compound  space group  case  functional  remark  result
CaMgGe2O6  C2/c, #15  (110) surface, from the bulk band edges  ML-r²SCAN  -  E_vac − E_VBM 7.69 eV
Ca4Bi3P3Rh6  P2, #3  -  ML-r²SCAN  -  electron-phonon resistivity at 300 K 90 μΩ cm
amorphous Si53Sr38Ta9 oxide  -  -  ML-HSE  a learned potential made the glass  predicted gap with tail states 5.34 eV
AlPSb (Sb fraction 0.8125)–InAs heterointerface, strained to InP (001)  -  -  ML-HSE06 + spin-orbit coupling  this method failed a lab check  valence band lineup (AlP0.1875Sb0.8125 measured from InAs) 0.13 eV
ScCu on top of SiGe(100)  -  -  ML-r2SCAN with HSE06 band edges  this method failed a lab check  n-type Schottky barrier height 0.27 eV
Ba2ErBiO6  C2/m, #12  Mg_Er defect  an ML model of the study of a defect (r2SCAN, against HSE06's band edges)  further charges may be stable  ΔHf of the defect at EF = E_VBM + Eg/2 in its most favorable growth limit 0.16 eV
Re3Lu gate on Al2O3  -  -  ML-r²SCAN  a learned potential made the glass; this method failed a lab check  effective metal work function 3.52 eV
Rb3Al3SnF18  Pm  -  ML-HSE  -  predicted Eg 5.52 eV
Fe2CuBe  P4/mmm, #123  -  ML-r2SCAN, from the Fermi surface  -  average plasma frequency 5.97 eV
C9H9ClO3  P2_1, #4  -  ML-r2SCAN+rVV10  -  bulk modulus B 12.6 GPa
Co3Be4B4  I4/mmm, #139  -  ML-r²SCAN  -  bulk modulus B 214 GPa
AlV18Ga3Ru2  P6_3mc, #186  -  ML-r²SCAN  -  rigidity modulus 69 GPa
NpNiTe2Pd2Rh8  Pmm2  -  ML-r²SCAN  -  bulk modulus B 183 GPa
La2Mo5As4Rh5  Immm, #71  -  ML-r²SCAN  -  ΔEf -0.61 eV atom⁻¹
Ba8Mn8O23  Pmmm, #47  -  ML-r²SCAN  -  rigidity modulus 65 GPa
film of orthorhombic ZrGe2(010) on cubic ThGe(100)  -  -  ML-r2SCAN+rVV10  this method failed a lab check  ideal work of separation (W_sep) 2.25 J/m2
PtSe2 monolayer contacted by RuAl(110)  -  -  ML-r2SCAN+rVV10 with HSE06 band edges  this method failed a lab check  n-type Schottky barrier height 1.11 eV
Zr-Al-Y-O glass (cation ratio Zr:Al:Y = 63:29:8)  -  -  ML-r2SCAN with HSE06's shift  a learned potential made the glass; this method failed a lab check  predicted Eg (Tauc) 5.27 eV
Cd in Al at 800 K  -  -  ML-r²SCAN  -  free energy of solute segregation to grain boundaries -0.37 eV
orthorhombic TaVO5(100) on a hexagonal MoTe2(0001) substrate  -  -  ML-r2SCAN+rVV10 with HSE06 band edges  -  valence band lineup (TaVO5 measured from MoTe2) -3.19 eV
Sr2Nd3Al11B12Sb2O38  P2_1/c, #14  -  ML-r²SCAN  -  electronic contribution to the dielectric constant 3.30
BiCdO2Cl  P2_1/m, #11  -  ML-r²SCAN  -  r2SCAN electronic dielectric constant 4.40
Si-Al-Ta-O glass (cation ratio Si:Al:Ta = 44:34:22)  -  -  ML-r2SCAN+rVV10  a learned potential made the glass  density (d) 3.77 g/cm3
Ta-Nb-Bi-W-O glass (cation ratio Ta:Nb:Bi:W = 42:25:23:10)  -  -  ML-r2SCAN with HSE06's shift  a learned potential made the glass; this method failed a lab check  predicted Eg (Tauc) 4.06 eV